All results below come from a machine-learned surrogate that estimates what the named method would give; none is a calculation or measurement. Some random noise has been added.

For the interface between Ru(0001) and rhombohedral perovskite-type LaAlO3(10-10) containing Mn at an areal density of 2.9 nm^-2 (remark: this method failed a lab check: a work of adhesion's change between two substrates), ML-estimated r2SCAN+rVV10 gives the separation energy per unit area (after relaxation, impurity kept on the side that minimizes the energy) as about 1.9 J/m2.
With exchange and correlation described by ML-estimated r2SCAN, the relaxed work of separation for the Bi(0001)/fluorite-type CoSi2(111) interface with a sheet density of 4.1e14 C atoms per cm² (remark: not checked against measurements) is 0.33 J/m2.
The predicted defect-pair binding energy (all species neutral, positive for attraction) for the Zr interstitial as a nearest neighbour of Nb at a site normally held by Y in Y2O3, using ML-estimated HSE06, is about 1.66 eV.
The entry for Au on the Ge sublattice directly beside a single Fe interstitial in Ge (Fd-3m) records the ML-estimated HSE06 pair binding energy (neutral charge states, negative if unbound) as 1.01 eV.
We consider interstitial Cr sitting between the Sc5Si3 film and the SiGe(001) surface (remark: an idealized interface), for which the ML-estimated r2SCAN best-site segregation energy is -1.49 eV.
Evaluating the segregation energy (final minus initial energy as the dopant leaves the semiconductor interior for the best interface site) for the Sb_Si substitutional defect sitting between the Cr3Ga (relaxed from COD 1524415) film and the Si(110) surface (remark: an idealized interface) with ML-estimated r2SCAN gives -0.8 eV.
System: a defect pair in diamond with vanadium substituting for C next to substitutional Ti on the C site; functional: ML-estimated HSE06; pair dissociation energy (energy needed to split the neutral pair into isolated neutral defects): 2.0 eV.
For C occupying one Si site placed at the Mo3Si-on-Si(110) interface (remark: an idealized interface), the segregation energy (dopant energy at the best interface site minus that inside the semiconductor) expected from ML-estimated r2SCAN is -0.14 eV.
Our ML-estimated HSE06 estimate of the complex binding energy (sum of the two neutral formation energies minus that of the neutral pair) for one Li atom in an interstitial position and one Zn atom in an interstitial position side by side in anatase TiO2 is 0.62 eV.
According to ML-estimated HSE06, the pair dissociation energy (energy needed to split the neutral pair into isolated neutral defects) for the nearest-neighbour pair of Sc substituting for Ge and an interstitial Au atom in SiGe, ordered as zinc blende (the real alloy is random) equals 2.7 eV.
